The following values are all machine-learning estimates of the named functional's results, rather than calculations or measurements. Some random noise has been added.

Estimated r2SCAN predicts the best-site segregation energy for Fe at an interstitial site at the plane of contact between Lu (hcp) and Si(001) (remark: an idealized interface) to be -2.3 eV.
Using estimated r2SCAN, we find that the interface segregation energy (referenced to the dopant inside the semiconductor, negative if the best interface site attracts it) for interstitial B at the boundary between Si(111) and a film of Y (remark: an idealized interface) is about -4.5 eV.
The entry for a single Sb atom replacing Si at the interface of Si(111) with an overlayer of Pt2Ge (Fe2P type) (remark: an idealized interface) records the estimated r2SCAN segregation energy (best interface site versus semiconductor bulk, negative values favour pile-up) as about -0.9 eV.
Note on Te occupying one Si site in the interfacial region of Ti (hcp)/SiGe(001) (remark: an idealized interface): best-site segregation energy (interface minus semiconductor interior) with estimated r2SCAN is -1.8 eV.
The short answer is that the estimated r2SCAN segregation energy (dopant energy at the best interface site minus that inside the semiconductor) for Al at an interstitial site at the plane of contact between ErSb and SiGe(110) (remark: an idealized interface) is -3.2 eV.
The predicted segregation energy (negative when the best interface site is more stable than a site inside the semiconductor) for Ag at an interstitial site at the interface of Ge(001) with an overlayer of HfSn (remark: an idealized interface), using estimated r2SCAN, is about -2.27 eV.
Checked the estimated r2SCAN interface segregation energy for interstitial Ti at the interface of La on Ge(001) (remark: an idealized interface) and got -3.0 eV.
For reference, the estimated r2SCAN interfacial dopant segregation energy for Mo on Ge(111) with interstitial Hf at the interface (remark: an idealized interface) is -2.9 eV.
We report the estimated r2SCAN segregation energy (minimum dopant energy over interface sites minus its energy within the semiconductor) for one As atom in place of a host Ge atom located at the Ge(111)/Pd2Si (Fe2P type) boundary (remark: an idealized interface) as about -1.20 eV.
The segregation energy per dopant atom obtained with estimated r2SCAN for C at a site normally held by Ge at an interface site in the W (bcc)/Ge(110) stack (remark: an idealized interface) is about -1.2 eV.
Density functional theory with estimated r2SCAN puts the interfacial segregation energy (energy at the preferred interface site, taking the semiconductor interior as zero) for the ZrRh3 (relaxed from COD 1539035)/Si(001) interface with Ru at an interstitial site (remark: an idealized interface) at about -3.04 eV.
The interface segregation energy that estimated r2SCAN assigns to an interface between Cr (bcc) and Si(111) containing As substituting for Si (remark: an idealized interface) is -0.9 eV.
Modelling an extra Zn atom between lattice sites at the RhGa/Si(111) interface (remark: an idealized interface) with estimated r2SCAN, one finds that the segregation energy (negative when the best interface site is more stable than a site inside the semiconductor) is -2.4 eV.
For the segregation energy (best interface site versus semiconductor bulk, negative values favour pile-up) of the F_i defect at the buried interface of Zr3Au-covered Si(110) (remark: an idealized interface), estimated r2SCAN yields about -1.00 eV.
Density functional theory with estimated r2SCAN puts the bulk-to-interface segregation energy for an extra Zr atom between lattice sites at the junction of Pt7Cu and SiGe(110) (remark: an idealized interface) at about -3.7 eV.
In the estimated r2SCAN description of the F interstitial at the boundary between Ge(110) and a film of LaGe (remark: an idealized interface), the interfacial segregation energy (energy at the preferred interface site, taking the semiconductor interior as zero) is -3.2 eV.
For the B-on-Si substitution at the boundary between Si(001) and a film of amorphous ScTaO4 (remark: an idealized interface; a learned potential made the glass), estimated r2SCAN gives the interfacial segregation energy (energy at the preferred interface site, taking the semiconductor interior as zero) as about 0.04 eV.
The table lists the estimated r2SCAN interfacial segregation energy (energy at the preferred interface site, taking the semiconductor interior as zero) for a substitutional C atom where TaC (rock salt) meets SiGe(110) (remark: an idealized interface) as -2.0 eV.
